Machine-learning estimates, not calculations

formula & symmetry & case & method & remark & result \\
\hline
monoclinic ZrO2 & P2_1/c & Cu on the Zr site next to W on the Zr site & ML-predicted HSE06 hybrid DFT & shallow levels aren't counted & (0/+) level relative to the valence band maximum 1.5 eV \\
orthorhombic HfO2 & Pca2_1 & I on the O site next to the Ni interstitial & surrogate HSE06 hybrid DFT & shallow levels aren't counted & (4+/5+) level relative to the valence band maximum 0.77 eV \\